ML-r²SCAN+rVV10 gives orthorhombic ordered Cs₁.₅Na₀.₅S in #72 a CBM effective mass of 0.35 m_e.
ML-r²SCAN gives a (101̄2)-oriented hexagonal LuScFe₈B₂ surface in #191 an adsorption energy of H₂O calculated with the r²SCAN functional of -0.98 eV.
ML-HSE predicts that rhombohedral Ag₃BiTe₃ in #161 has a high-frequency dielectric constant of 14.6.
ML-r²SCAN+rVV10 predicts that MnS₂ (2L) (remark: this method failed a lab check) has a work of separation of 0.301 J m-2.
ML-HSE predicts that a (0 1 0)-oriented orthorhombic Cu₂HgAsS₄ surface in #31 (from the bulk band edges) has an IP of 5.68 eV.
ML-r²SCAN gives a (101̄3)-oriented hexagonal HfTaAs₂ surface in #194 an E_surf of 1.31 J m-2.
ML-r²SCAN with HSE06's shift gives Ti₀.₈₂Al₀.₀₉Ba₀.₀₉Ox glass (remark: a learned potential made the glass; this method failed a lab check) an estimated optical gap E_opt from Tauc extrapolation of 4.12 eV.
ML-r²SCAN+U gives As2Ti3GeO12 in P-421m an estimated E_gap of 2.27 eV.